# Output of a DFT surrogate (not calculations)

Task: estimate the ML-r²SCAN+rVV10 result for a tetragonal In(110)/cubic TiRe(110) junction (remark: this method failed a lab check).
Answer: work of separation 2.80 J/m²